| Compound | Functional | Remark | Formation energy E_f [eV atom⁻¹] |
|---|---|---|---|
| amorphous 69MgO–24SiO2–7TiO2 (mol%) | ML-r²SCAN | a learned potential made the glass | -2.9 |
| amorphous 71.8SiO2–28.2Y2O3 (mol%) | ML-r²SCAN | a learned potential made the glass | -3.3 |
| amorphous Sb19Se46Te35 | ML-r²SCAN+D3 | a learned potential made the glass | 0.0 |
| amorphous 73SrO–20SiO2–7MgO (mol%) | ML-r²SCAN | a learned potential made the glass | -3.1 |
| amorphous Si14Te70Se16 | ML-r²SCAN+D3 | a learned potential made the glass | 0.0 |
| amorphous 68SiO2–19MgO–13TiO2 (mol%) | ML-r²SCAN | a learned potential made the glass | -2.9 |
| amorphous As53Sb10S37 | ML-r²SCAN+D3 | a learned potential made the glass | 0.0 |
| amorphous Si0.73Sc0.27O1.311N0.37 | ML-r²SCAN | a learned potential made the glass | -2.6 |
| amorphous As40Sb11Se49 | ML-r²SCAN+D3 | a learned potential made the glass | 0.0 |
| amorphous 88.8SiO2–9.2SrO–2Y2O3 (mol%) | ML-r²SCAN | a learned potential made the glass | -3.0 |
| amorphous As51Ga3Se22S24 | ML-r²SCAN+D3 | a learned potential made the glass | 0.0 |
| amorphous Sb7Ge5Si7Se81 | ML-r²SCAN+D3 | a learned potential made the glass | -0.1 |
| amorphous Si0.7La0.3O1.487N0.242 | ML-r²SCAN | a learned potential made the glass | -2.9 |
| amorphous Ga7Si5S88 | ML-r²SCAN+D3 | a learned potential made the glass | -0.1 |
| amorphous Ge29Si26Ga6Sb39 | ML-r²SCAN+D3 | a learned potential made the glass | -0.1 |
| amorphous Sb22Ge14Se64 | ML-r²SCAN+D3 | a learned potential made the glass | -0.2 |
| amorphous Si0.79Al0.21O1.378N0.345 | ML-r²SCAN | a learned potential made the glass | -2.5 |
| amorphous Sb16As8Si9Se67 | ML-r²SCAN+D3 | a learned potential made the glass | -0.2 |
| amorphous 48.1Ga2O3–28.1SrO–23.7MgO (mol%) | ML-r²SCAN | a learned potential made the glass | -2.5 |
| amorphous Si28Se72 | ML-r²SCAN+D3 | a learned potential made the glass | -0.3 |
| amorphous Al9As6Se74S11 | ML-r²SCAN+D3 | a learned potential made the glass | -0.1 |
| amorphous Si68Ta23Al9 oxynitride with 24% N | ML-r²SCAN | a learned potential made the glass | -2.4 |
| amorphous Sb49Mg34Al17 oxide | ML-r²SCAN | a learned potential made the glass | -2.4 |
| amorphous Si83Al17 oxynitride with 10% N | ML-r²SCAN | a learned potential made the glass | -2.7 |
| amorphous Al0.58Si0.42O1.42N0.194 | ML-r²SCAN | a learned potential made the glass | -2.8 |
| amorphous 53TiO2–47SiO2 (mol%) | ML-r²SCAN | a learned potential made the glass | -2.9 |
| amorphous Ge8Ga17S75 | ML-r²SCAN+D3 | a learned potential made the glass | -0.3 |
| amorphous Ge23Te57Se20 | ML-r²SCAN+D3 | a learned potential made the glass | 0.0 |
| amorphous Si21Sb11Se55S13 | ML-r²SCAN+D3 | a learned potential made the glass | -0.4 |
| amorphous As oxynitride with 27% N | ML-r²SCAN | a learned potential made the glass | -1.3 |
| amorphous Si0.56Al0.3Ta0.09Ti0.05O1.197N0.465 | ML-r²SCAN | a learned potential made the glass | -2.4 |
| amorphous As42Ge25S23Se10 | ML-r²SCAN+D3 | a learned potential made the glass | 0.0 |